Learned estimates of DFT results for known or invented materials:

| crystal | theory | remark | result |
|---|---|---|---|
| β-Al1.25In0.5Ga0.25O3/β-AlIn0.5Ga0.5O3 on β-AlGaO3(001) | an ML model of a dielectric-dependent hybrid + spin-orbit coupling | this method failed a lab check | valence band step from β-AlIn$_{0.5}$Ga$_{0.5}$O$_3$ to β-Al$_{1.25}$In$_{0.5}$Ga$_{0.25}$O$_3$ -0.1 eV |
| BaHf$_{0.5}$Ge$_{0.5}$O$_3$–LaSc$_{0.5}$Lu$_{0.5}$O$_3$ heterointerface, (001) orientation, at the in-plane lattice constant of SrTiO$_3$ | an ML model of a dielectric-dependent hybrid + spin-orbit coupling | this method failed a lab check | valence band step from LaSc$_{0.5}$Lu$_{0.5}$O$_3$ to BaHf$_{0.5}$Ge$_{0.5}$O$_3$ -0.8 eV |
| Ca$_{0.5}$Ba$_{0.5}$HfO$_3$–LaLuO$_3$ heterointerface, (001) orientation, at the in-plane lattice constant of SrZr$_{0.75}$Hf$_{0.25}$O$_3$ | an ML model of a dielectric-dependent hybrid + spin-orbit coupling | this method failed a lab check | valence band step from LaLuO$_3$ to Ca$_{0.5}$Ba$_{0.5}$HfO$_3$ -0.8 eV |
| β-(Al$_{0.375}$Ga$_{0.625}$)$_2$O$_3$–β-AlIn$_{0.5}$Ga$_{0.5}$O$_3$ heterointerface, (010) orientation, at the in-plane lattice constant of β-Ga$_2$O$_3$ | an ML model of a dielectric-dependent hybrid + spin-orbit coupling | this method failed a lab check | valence band step from β-AlIn$_{0.5}$Ga$_{0.5}$O$_3$ to β-Al$_{0.75}$Ga$_{1.25}$O$_3$ 0.1 eV |